The (100) face of B2O2S (P21/m) was studied in ML-r2SCAN+rVV10, where its estimated gap at face equals 4.0 eV.

NaNi(SO4)F (C2/c) was studied in ML-r2SCAN+U, where its elastic constant (C44) equals 34 GPa.